ML-HSE06+D3 gives LiInSi₂P₄ (I4̄2m) a predicted least direct gap of 1.74 eV.